At the ML-HSE06 + spin-orbit coupling level, Si0.28125Ge0.71875/Si0.875Ge0.125 on Ge(001) (remark: this method failed a lab check) shows a CBM of Si0.875Ge0.125 relative to Si0.28125Ge0.71875 of -0.6 eV.
At the ML-r²SCAN with HSE06 band edges level, Zr3Au on H-terminated diamond(100) (remark: this method failed a lab check) shows an n-type Schottky barrier height of 4.4 eV.